Rough figures, taken from calculations and perturbed at random

formula, symmetry, case, theory, remark, complex binding energy for total charge +1 [eV]
HfZrO4, Pc, "one F atom in place of a host O atom paired with the Mg_Hf substitutional defect at nearest-neighbour distance, an ordered alloy", approximate HSE06, the host may rearrange around F_O–Mg_Hf(+1); the host may rearrange around Mg_Hf(0), 1.32